These calculated values have been blurred a little, so none is exact

α-Al2O3 (R-3c), Ge incorporated on the Al sublattice complexed with Ga incorporated on the Al sublattice (Ge_Al–Ga_Al) by approximate HSE06 (remark: some electrons of Ga_Al–Ge_Al(-3) may be the host's own) => (−/3−) CTL above the VBM 7.9 eV
HfO2 (Pca21), Al on Hf's site next to Mg on Hf's site by approximate HSE06 (remark: the host may rearrange around Al_Hf–Mg_Hf(-1)) => (−/3−) CTL above the VBM 1.61 eV
quartz (SiO2) (P3_221), Mg incorporated on the Si sublattice complexed with C incorporated on the O sublattice (Mg_Si–C_O) by approximate HSE06 => (0/−) CTL above the VBM 5.47 eV
wurtzite GaN (P63mc), C on N's site next to interstitial Ga by approximate HSE06 => (2+/0) CTL above the VBM 2.31 eV
4H-SiC (P6_3mc), Be incorporated on the Si sublattice (Be_Si) by approximate HSE06 => (−/2−) CTL above the VBM 0.86 eV